Estimated by a model fitted to DFT

low quartz (SiO$_2$), complex formed by a F substitutional on O and a Na substitutional on Si (FO–NaSi) by estimated hybrid DFT (HSE06) (remark: shallow levels aren't counted) => transition level below conduction band (+2/+1) 7.39 eV
rock-salt MgO, complex formed by a Be substitutional on Mg and a Se substitutional on O (BeMg–SeO) by ML-predicted hybrid DFT (HSE06) (remark: shallow levels aren't counted) => transition level below conduction band (+4/+3) 6.35 eV
diamond (C), complex formed by substitutional Ge and the vacancy (GeC–VC) by surrogate hybrid DFT (HSE06) (remark: shallow levels aren't counted) => transition level below conduction band (0/-1) 3.45 eV
cubic Sc$_2$O$_3$, complex formed by a Li substitutional on Sc and an interstitial Cr atom (Li$_\text{Sc}$–Cr$_\text{i}$) by ML-predicted hybrid DFT (HSE06) (remark: shallow levels aren't counted) => transition level below conduction band (+2/+1) 5.24 eV
ZB GaAs, complex formed by an Ag substitutional on Ga and an As-on-Ga antisite (AgGa–AsGa) by estimated hybrid DFT (HSE06) (remark: shallow levels aren't counted) => transition level below conduction band (0/-1) 0.38 eV
o-HfO$_2$ in Pca2$_1$, complex formed by a Mn substitutional on Hf and a vacant O site (MnHf–VO) by estimated hybrid DFT (HSE06) (remark: shallow levels aren't counted) => transition level below conduction band (-3/-5) 0.36 eV
4H-SiC in P6$_3$mc, complex formed by an Ag substitutional on Si and an As substitutional on Si (AgSi–AsSi) by ML-predicted hybrid DFT (HSE06) (remark: shallow levels aren't counted) => transition level below conduction band (-1/-2) 1.08 eV
hexagonal La$_2$O$_3$, complex formed by a C substitutional on O and a Cl substitutional on O (CO–ClO) by surrogate hybrid DFT (HSE06) (remark: shallow levels aren't counted) => transition level below conduction band (+1/0) 2.18 eV